Formula & Method & Remark & Unrelaxed work of adhesion [J m⁻²] \\
\hline
Ag/a-SiO2 interface & ML-r2SCAN & a learned potential made the glass & 0.2 \\